# A fitted model's guesses for materials that may not exist (not simulated directly)

Calculations on the interchange of one Ge atom and one Si atom in ordered TiGe0.5Si0.5 in No. 11 (charge: 0) with ML-DFT-r2SCAN yield a formation energy of a pair of neighbouring anti-site defects of 0.07 eV.